{"formula": "ordered Sr2As0.5P0.5Pt8", "sg": "P3m1, trigonal", "xc": "ML-PBEsol", "shear modulus [GPa]": 56}